Estimates, from a fitted model

# ML-estimated rigidity modulus [GPa]; ML-estimated total thermal conductivity [W/(cm K)]
Ca₂VGe₂SbO₁₀ | 42 0.0167
Mg₁.₉₈Cd₀.₀₂Si₀.₄₉Sn₀.₅Bi₀.₀₁ | 39 0.0346
Bi₂CS | 17 0.0267
Te₀.₅₃₁Ti₀.₃₅₄Cr₀.₁₁₂O₀.₀₀₁₈ (Im-3m, cubic) | 36 0.0183
TlAlTeS₆ | 11 0.0079
Co4As | 56 0.090
CuPdTeO₆ | 54 0.069
La2Sn3Mn | 32 0.0199
Mn₅KS₆O₂₄ | 32 0.0249
Li0.25Rb0.75F | 14 0.0113
YMoFe | 41 0.073
EuS₀.₀₆Sn₄.₉₄ | 20 0.132
Mn₂GaB₂ | 90 0.116
Ga₂C₂O₇ (C2/m, monoclinic) | 55 0.0391
BaSm₂Al₂O₇ | 100 0.0316
Mg₀.₅Be₁.₅Sn₀.₂Ge₀.₇₉Sb₀.₀₁ | 70 0.091